1. C16H13BrN2O4Zn (P-1): ML-r2SCAN+rVV10 gap to the next-higher conduction band 0.1 eV